Estimates for ideal, clean interfaces

Q: What does surrogate r²SCAN+rVV10 give for Pnma TiSi(110) on Fm-3m Co2MnSn(110)?
A: The work of separation is 3.1 J/m².